Surrogate-model predictions

| Compound | Functional | Remark | Result |
|---|---|---|---|
| Ti5Se4(110) covered by TmAu(100) | ML-predicted r2SCAN+rVV10 | - | work of separation per unit area 1.89 J/m^2 |
| Nb-terminated 211 MAX-structured Nb2AlC(0001)–Os(0001) interface | ML-predicted r2SCAN+rVV10 | this method has passed no lab check, and failed one on pairs that react | interface separation energy 6.02 J/m^2 |